# Machine-learning estimates for real and hypothetical materials (not simulated directly)

O6SnTa2 (R3m), vacancy-mediated Ta self-diffusion, ion charge: 2, path: the easiest by ML-r2SCAN on a learned potential's paths -> migration barrier 2.87 eV
CeF6KRb (P-31c), Ce_{i} diffusion, ion charge: 2, path: the easiest by ML-r2SCAN on a learned potential's paths -> migration barrier 1.36 eV
SnSe (Pnma), Sn migration by the interstitial mechanism, charge: 2, path: the easiest by ML-r2SCAN+rVV10 on a learned potential's paths -> migration barrier 0.24 eV
Se4SnZn2 (Imma), vacancy-mediated Zn self-diffusion, ion charge: 2, path: the easiest by ML-HSE06 on a learned potential's paths -> migration barrier 0.68 eV
CdV2O6 (cadmium metavanadate) (C2/m), vacancy-mediated O self-diffusion, ion charge: -2, path: the easiest by ML-HSE06 on a learned potential's paths -> migration barrier 0.43 eV
Ba3GaSn2O9 (P-3m1), O migration by the interstitial mechanism, path: the easiest by ML-r2SCAN on a learned potential's paths -> migration barrier 0.93 eV
SrWO4 (strontium tungstate) (I41/a), vacancy-mediated Sr self-diffusion, ion charge: 2, path: the easiest by ML-r2SCAN on a learned potential's paths -> migration barrier 1.83 eV
Al5Mn2 (C2/m), vacancy-mediated Al self-diffusion, path: the easiest by ML-r2SCAN on a learned potential's paths -> migration barrier 0.55 eV
AgAl5Fe4 (P4/mmm), vacancy-mediated Al self-diffusion, path: the easiest by ML-r2SCAN on a learned potential's paths -> migration barrier 0.84 eV
TiO2 (P42/mnm), O migration by the vacancy mechanism, path: the easiest by ML-r2SCAN on a learned potential's paths -> migration barrier 1.08 eV
BeGa2O4 (I-4), Be migration by the interstitial mechanism, charge: 2, path: the easiest by ML-r2SCAN on a learned potential's paths -> migration barrier 1.26 eV
Al4Te3 (Pnnm), Te_{i} diffusion, path: the easiest by ML-r2SCAN+rVV10 on a learned potential's paths -> migration barrier 0.71 eV
Ca2O6TiZr (Fm-3m), vacancy-mediated Ca self-diffusion, ion charge: 2, path: the easiest by ML-HSE06 on a learned potential's paths -> migration barrier 2.43 eV
AgAlMg2Se4 (I-42m), Ag_{i} diffusion, ion charge: 1, path: the easiest by ML-HSE06 on a learned potential's paths -> migration barrier 0.19 eV
MgGeP2 (I-42d), Mg migration by the interstitial mechanism, charge: 2, path: the easiest by ML-HSE06 on a learned potential's paths -> migration barrier 0.45 eV
SrO (Fm-3m), Sr migration by the interstitial mechanism, charge: 2, path: the easiest by ML-HSE06 on a learned potential's paths -> migration barrier 0.54 eV
In2O6ZnZr (R3), vacancy-mediated O self-diffusion, ion charge: -2, path: the easiest by ML-r2SCAN on a learned potential's paths -> migration barrier 0.91 eV
Al5Ge3 (I4/mcm), vacancy-mediated Al self-diffusion, path: the easiest by ML-r2SCAN on a learned potential's paths -> migration barrier 0.43 eV
Bi2Mn4Pr (P42/mnm), vacancy-mediated Mn self-diffusion, path: the easiest by ML-r2SCAN on a learned potential's paths -> migration barrier 0.81 eV
Hg2Tl7 (P-3m1), vacancy-mediated Tl self-diffusion, path: the easiest by ML-r2SCAN on a learned potential's paths -> migration barrier 0.18 eV
Al4AsO9Rh (P1), vacancy-mediated Rh self-diffusion, ion charge: 1, path: the easiest by ML-r2SCAN+rVV10 on a learned potential's paths -> migration barrier 2.99 eV
Sr2SiO4 (Pnma), Sr migration by the interstitial mechanism, charge: 2, path: the easiest by ML-r2SCAN on a learned potential's paths -> migration barrier 0.63 eV
C3FeN3Sr3 (P63/m), Sr_{i} diffusion, ion charge: 2, path: the easiest by ML-HSE06 on a learned potential's paths -> migration barrier 0.89 eV
Sr2Ag2SeOF2 (P4mm), Ag migration by the vacancy mechanism, charge: 1, path: the easiest by ML-r2SCAN on a learned potential's paths -> migration barrier 0.01 eV